Estimates, from a fitted model

Columns: ML-estimated bulk modulus [GPa]; ML-estimated heat of formation [eV/atom]; ML-estimated fusion temperature [K]; ML-estimated average atomic volume [Å³]
KPrNi3S5, 53, -1.10, 1467, 19.58
NiBi2S4, 42, -0.38, 1075, 22.0
Mn1.9Mg0.1GeO4, 130, -2.09, 1616, 11.80
SrNb$_{2}$O$_{3}$(AsO$_{4}$)$_{2}$, 64, -2.38, 1438, 14.08
As$_{5}$Gd$_{4}$Ti$_{2}$, 80, -1.36, 1949, 22.1
Ca$_{3}$Zr$_{2}$Ir, 49, -0.30, 1237, 28.2
Ag$_{2}$Pd, 130, -0.08, 1361, 16.11
BaNi$_{2}$, 60, -0.06, 1161, 20.0